# Predictions of a model fitted to DFT for materials that may not exist (not simulated directly)

Calculations on amorphous Y81Hf13La6 oxynitride with 8% N with ML-r²SCAN+rVV10 (remark: a learned potential made the glass) yield a mass per unit volume of 5.74 g/cc.